ML estimates for known or invented materials (not calculations).

compound, method, remark, static dielectric constant
"non-crystalline Hf–Ta–Y–O (20.6 at.% Hf, 9.3 at.% Ta, 2.3 at.% Y and 67.8 at.% O)", ML-DFT-r2SCAN, a learned potential made the glass, 19
amorphous Al0.43Si0.35B0.22O1.68, ML-DFT-r2SCAN, a learned potential made the glass, 5.2
amorphous Hf49Si31Ta20 oxide, ML-DFT-r2SCAN, a learned potential made the glass, 12
amorphous Ge25Te48Se27, ML-DFT-r2SCAN, a learned potential made the glass, 17
amorphous hafnium silicon aluminum oxynitride (Hf0.67Si0.29Al0.04O0.792N0.792), ML-DFT-r2SCAN, a learned potential made the glass, 18
amorphous Ge0.27Si0.27Ga0.24Sn0.22O1.88, ML-DFT-r2SCAN, a learned potential made the glass, 8
amorphous Si94H6 at 1.986 g/cm³, ML-DFT-r2SCAN, a learned potential made the glass, 14
amorphous aluminum hafnium lanthanum oxynitride (Al0.47Hf0.33La0.2O0.512N0.768), ML-DFT-r2SCAN, a learned potential made the glass, 18